Surrogate-model predictions

At the estimated HSE06 level, Ge on B's site next to a vacancy of N in BN [F-43m] shows a pairing energy for neutral defects (> 0 is attractive) of 6.05 eV.
At the ML-HSE06 level, Nb_Zr–Be_Zr in m-ZrO₂ (remark: shallow levels aren't counted) shows a triple acceptor level (-3/-2) above Ev of 4.79 eV.